Machine-learning estimates, not calculations

* cubic PbSe(110) covered by orthorhombic Rb2P3(111): estimated r2SCAN+rVV10 interfacial work of separation 0.6 J/m²
* Fm-3m Ba2MgWO6(110) on R3m BaTiO3(11-20): estimated r2SCAN+rVV10 interfacial work of separation 0.9 J/m²
* Pm-3m BaMoO3(110) on I-42d ZnSnP2(101): estimated r2SCAN+rVV10 (remark: this method failed a lab check: work of separation) interfacial work of separation 1.1 J/m²
* rhombohedral PdCoO2(0001) covered by hexagonal Zr(0001): estimated r2SCAN+rVV10 interfacial work of separation 6.2 J/m²